formula; symmetry; theory; mh* along c [mₑ]
Ba2ZnO3; C2/c; ML-DFT (r2SCAN); 3.9
AuCS2; C2/c; ML-r²SCAN+rVV10; 0.55
Na2Tl4Pt3S6; Ibam; ML-r²SCAN+rVV10; 0.89
NbI2Cl2; Immm; ML-r²SCAN+rVV10; 10.0
Rb2AgTaSe4; Fddd; ML-r²SCAN+rVV10; 5.6
Li8CeS6; R-3; ML-DFT (r2SCAN); 2.25
Na7TaAs4; Pmn2_1; ML-r²SCAN+rVV10; 1.92
Ra2NaTiF6; Immm; ML-r²SCAN+U; 23.2
Na2CdPb2S6; Cc; ML-DFT (r2SCAN); 1.43
Zn8Ge5H15Ir4; P1; ML-DFT (r2SCAN); 0.91
FrGaF6; R-3m; ML-DFT (r2SCAN); 10.6
Rb3LiZr3S8; R-3m; ML-DFT (r2SCAN); 8.3
Y2V3Si2AsO14; I-4m2; ML-r²SCAN+U; 13.6
SrTe4O8; R-3m; ML-r²SCAN+U; 7.7
BaTbAgS3; C2/m; ML-r²SCAN+rVV10; 0.69
Be6La3Cu3Ti3O20; Cm; ML-DFT (r2SCAN); 5.0
MgMnZr2O6; R-3; ML-r²SCAN+U; 9.8
BaBOF3; P21/c; ML-DFT (r2SCAN); 4.8
PrYH2I4; Fdd2; ML-r²SCAN+rVV10; 1.56
TlSbSe2; R-3m; ML-r²SCAN+rVV10; 0.132
Cs4Re3HF26; I4/mcm; ML-DFT (r2SCAN); 41
KTlI2; R-3m; ML-r²SCAN+rVV10; 1.42
Ca4Ga2As2S3; Amm2; ML-r²SCAN+rVV10; 0.82
lithium niobate; R3c; ML-DFT (r2SCAN); 4.2
Cs2MgNi3Se4S; P-1; ML-r²SCAN+rVV10; 6.7
KFeCl6; R-3; ML-r²SCAN+rVV10; 4.2
SbCo2Mo3(PO4)6; R3; ML-r²SCAN+U; 15.7
KSc6Hf2N9; P-3m1; ML-DFT (r2SCAN); 5.8
TeCrAsO6; P4_2nm; ML-r²SCAN+U; 13.9
Bi3AlS6; Cmc21; ML-r²SCAN+rVV10; 1.46
BaNd2ZnO5; P2_1/c; ML-DFT (r2SCAN); 1.75
Nb7TcB8O32; P1; ML-DFT (r2SCAN); 9.2